Estimated by a model fitted to DFT

estimated HSE06 predicts that Re occupying one Al site and the Zr-on-Al substitution side by side in α-Al2O3 (R-3c) has a binding energy for Re_Al(-1) + Zr_Al(-1) → Re_Al–Zr_Al(-2) of 1.69 eV.
ML-predicted HSE06 gives the Cl_Si-Ti_Si pair in 4H-SiC a binding energy of the complex formed via Cl_Si(+3) + Ti_Si(0) → Cl_Si–Ti_Si(+3) of 0.13 eV.
ML-predicted HSE06 predicts that an empty O lattice site next to the Cu_i defect in β-Ga2O3 has a stabilization energy of the pair in v_O(0) + Cu_i(-1) → v_O–Cu_i(-1) of 1.03 eV.
estimated HSE06 predicts that Cl on O's site next to interstitial N in B1 MgO has a neutral-state association energy of 3.9 eV.